Provenance: each value below was estimated by a machine-learned model emulating the named method, and none was calculated or measured. Some random noise has been added.

Surrogate r2SCAN segregation energy (negative when the best interface site is more stable than a site inside the semiconductor) for the AuGa/SiGe(001) heterointerface hosting the Ti interstitial (remark: an idealized interface): about -2.0 eV.
The surrogate r2SCAN result for the interfacial segregation energy (energy at the preferred interface site, taking the semiconductor interior as zero) of Zn at an interstitial site at the interface of SiGe(001) with an overlayer of amorphous Hf0.7Al0.3O1.59N0.18 (remark: an idealized interface; a learned potential made the glass) is about -2.4 eV.
For the Ga-on-Si substitution at the junction of Sc and SiGe(110) (remark: an idealized interface), the surrogate r2SCAN segregation energy (energy change on moving the dopant from inside the semiconductor to its most stable interface site) is -0.37 eV.
The table lists the surrogate r2SCAN interface segregation energy for an extra Cr atom between lattice sites at the plane of contact between NiGe and Si(111) (remark: an idealized interface) as -2.10 eV.
Method: surrogate r2SCAN; property: best-site segregation energy; structure: the Os (hcp)/Ge(111) heterointerface hosting the B_Ge substitutional defect (remark: an idealized interface); value: -0.7 eV.
We consider an interstitial Sc atom at the TaGe2/Ge(110) interface (remark: an idealized interface), for which the surrogate r2SCAN interface segregation energy is -2.9 eV.
Turning to an extra Ti atom between lattice sites at the boundary between Ge(001) and a film of Er3Si5 (remark: an idealized interface), the surrogate r2SCAN interfacial dopant segregation energy amounts to -2.1 eV.
For the interfacial dopant segregation energy for Te at a site normally held by Si at the interface of Si(111) with an overlayer of Sr (fcc) (remark: an idealized interface), the surrogate r2SCAN value is -2.1 eV.
For the Cd/SiGe(110) interface with Mg on a host lattice site (remark: an idealized interface), the surrogate r2SCAN segregation energy per dopant atom is about -1.66 eV.
Method: surrogate r2SCAN; property: interface segregation energy (referenced to the dopant inside the semiconductor, negative if the best interface site attracts it); structure: an extra Li atom between lattice sites at the Si(001) face beneath a layer of ScPt3 (relaxed from COD 1523300) (remark: an idealized interface); value: -0.90 eV.
The best-site segregation energy (interface minus semiconductor interior) for an interface between Zr5Ge3 and Si(001) containing the Sb-on-Si substitution (remark: an idealized interface), according to surrogate r2SCAN, is about -0.8 eV.
The surrogate r2SCAN prediction for the best-site segregation energy (interface minus semiconductor interior) of Al on a host lattice site located at the Si(110)/Pt (fcc) boundary (remark: an idealized interface) is -1.5 eV.
Property: interface segregation energy (referenced to the dopant inside the semiconductor, negative if the best interface site attracts it); system: a single Co interstitial sitting between the Yb film and the Si(001) surface (remark: an idealized interface); surrogate r2SCAN value: about -1.04 eV.
The short answer is that the surrogate r2SCAN segregation energy for a substitutional Ga atom at the plane of contact between TiAl3 and Ge(001) (remark: an idealized interface) is -1.11 eV.
The predicted energy of segregation (dopant at the optimal interface site minus dopant in the semiconductor) for the Au_i defect at the amorphous CaO/Si(001) interface (remark: an idealized interface; a learned potential made the glass), using surrogate r2SCAN, is -1.4 eV.
